# Learned estimates of DFT results for materials that may not exist (not simulated directly)

a-(In2O3)0.288(Al2O3)0.227(ZnO)0.364(SnO2)0.121 by ML-r²SCAN+rVV10 (remark: a learned potential made the glass) -> E-modulus 114 GPa
LiAg3HfTe4 (P-43m) by ML-DFT-HSE06 -> predicted bandgap energy 2.4 eV
a-(TiO2)0.824(La2O3)0.176 by ML-r²SCAN with HSE06's shift (remark: a learned potential made the glass; this method failed a lab check) -> predicted Tauc bandgap E_g 4.3 eV
largely disordered PdPb on amorphous HfO2 with 7 O/nm² between them by ML-DFT-r2SCAN (remark: a learned potential made the glass) -> W_sep (unrelaxed) 2.5 J/m^2
a-Si0.53Zr0.32Ca0.09Al0.06O1.187N0.462 by ML-r²SCAN+rVV10 (remark: a learned potential made the glass) -> mass density 3.6 g/cm3
TiAl(101)–SrMoO4(001) interface by ML-r²SCAN+rVV10 with HSE06 band edges -> Schottky barrier height for electrons 0.6 eV
Bi1 Hf2 In1 Ir2 (I-42d, no. 122) by ML-DFT-r2SCAN -> hole effective mass m_p* 0.6 m_e
a-Hf27B25N33H15 (at.%, 2.061 g/cc) by ML-r²SCAN+rVV10 (remark: a learned potential made the glass) -> formation energy per atom (E_form) -1.2 eV/atom
indium(III) phosphate (I-4, no. 82) by ML-DFT-r2SCAN (remark: without LO-TO splitting) -> highest optical phonon frequency at Γ 1114 cm⁻¹
anilite Cu7S4, (010) face by ML-r²SCAN+rVV10 -> WF 5.4 eV
a-Ge21Si19As7Te53 (at.%) by an ML model of a learned potential -> mass density 4.7 g/cm3
a-(B2O3)0.308(SiO2)0.49(Ta2O5)0.091(SrO)0.112 by ML-DFT-r2SCAN (remark: a learned potential made the glass) -> ε(0) 5.8
Bi2Sn3Te2Se4 (P1) by ML-DFT-HSE06 -> predicted bandgap energy 0.4 eV
RuAl(110) on SrMoO4(112) (scheelite structure) by ML-r²SCAN+rVV10 with HSE06 band edges -> Schottky barrier height for electrons 1.0 eV
Al1 Ba3 P3 (Cmce, no. 64), V_P defect by ML-DD-RSH-CAM (remark: further charges may be stable) -> (−/0) CTL above the VBM 1.8 eV
Be1 Mg2 Te3 (Cmc21, no. 36) by ML-r²SCAN+rVV10 -> ΔH_f -0.8 eV/atom